- K(110) on CaTiO3(001) (orthorhombic perovskite structure): ML-r²SCAN+rVV10 (remark: this method failed a lab check) W_sep 0.70 J m⁻²
- Pb(001) on CaTiO3(001) (orthorhombic perovskite structure): ML-r²SCAN+rVV10 (remark: this method failed a lab check) W_sep 0.45 J m⁻²
- Pb(111) on CdF2(111) (fluorite structure): ML-r²SCAN+rVV10 (remark: this method failed a lab check) W_sep 0.47 J m⁻²
- film of Mg(0001) on PdCoO2(01−12) (delafossite type): ML-r²SCAN+rVV10 (remark: this method failed a lab check) W_sep 2.80 J m⁻²
- film of Re(0001) on BaO-terminated BaZrO3(001) (cubic perovskite type): ML-r²SCAN+rVV10 (remark: this method failed a lab check) W_sep 0.86 J m⁻²
- film of Tl(0001) on WSi2(001) (molybdenum disilicide type): ML-r²SCAN+rVV10 (remark: this method failed a lab check) W_sep 1.42 J m⁻²
- film of Co(0001) on AlF3(01−12) (rhombohedral trifluoride type): ML-r²SCAN+rVV10 (remark: this method failed a lab check) W_sep 0.44 J m⁻²
- film of V(110) on NiSi(011) (MnP type): ML-r²SCAN+rVV10 (remark: this method failed a lab check) W_sep 4.30 J m⁻²
- film of Os(0001) on HfC(110) (rock salt type): ML-r²SCAN+rVV10 (remark: this method failed a lab check) W_sep 5.11 J m⁻²
- film of Ir(111) on TiSi-terminated Ti5Si3(10−11) (Mn5Si3 type): ML-r²SCAN+rVV10 (remark: this method failed a lab check) W_sep 4.95 J m⁻²
- film of Ni(111) on Ca-terminated CaZrO3(010) (orthorhombic perovskite type): ML-r²SCAN+rVV10 (remark: this method failed a lab check) W_sep 1.38 J m⁻²
- film of CuZn(110) on WO3(001) (monoclinic tungsten trioxide type): ML-r²SCAN+rVV10 (remark: this method failed a lab check) W_sep 0.74 J m⁻²
- film of Tl(0001) on LiF(001) (rock salt type): ML-r²SCAN+rVV10 (remark: this method failed a lab check) W_sep 0.26 J m⁻²
- film of Cu(111) on Sr-terminated SrZrO3(101) (orthorhombic perovskite type): ML-r²SCAN+rVV10 (remark: this method failed a lab check) W_sep 1.00 J m⁻²
- film of Pb(001) on TaN-terminated Ta2N(10−11) (ε-Fe2N type): ML-r²SCAN+rVV10 (remark: this method failed a lab check) W_sep 1.33 J m⁻²
- Fe(110) on BaF2(110) (fluorite structure): ML-r²SCAN+rVV10 (remark: this method failed a lab check) W_sep 0.55 J m⁻²